Formula; Space group; System; Theory; Remark; Result
amorphous HfO2–CdMg interface, with 7 interfacial O atoms per nm²; -; -; ML-DFT (r2SCAN); "a learned potential made the glass; this method failed a lab check"; effective gate work function φ_m,eff 3.81 eV
AlSnNbO6; Pbcn, orthorhombic; -; ML-r2SCAN+rVV10; -; predicted band gap 3.25 eV
β-AlGaO3/β-AlIn0.25Ga0.75O3 heterojunction, coherently strained to (−201)-oriented β-Al0.75Ga1.25O3; -; -; an ML model of a dielectric-dependent hybrid + SOC; this method failed a lab check; conduction band offset ΔE_c (positive if lower in β-AlGaO3) -0.25 eV
MnCu7Sb2Ag2; I4/mmm, tetragonal; -; ML-DFT (r2SCAN); -; intraband plasma frequency 5.17 eV
BaTe (100)/ScB2 (0001) interface, lattice match 4; -; -; ML-r2SCAN+rVV10; this method failed a lab check; ideal work of separation 1.35 J/m^2
Ca3CdZnAs2Se2; R3m; Zn vacancy, in the growth that favours it most; ML-r2SCAN with HSE06 band edges; further charges may be stable; defect formation energy at mid-gap 0.40 eV
NbGeOx glass (Nb:Ge = 74:26); -; -; ML-r2SCAN+rVV10; a learned potential made the glass; energy of formation ΔE_f -2.57 eV/atom
MgSi5; P-3, trigonal; -; ML-DFT (r2SCAN); -; ΔH_f 0.06 eV/atom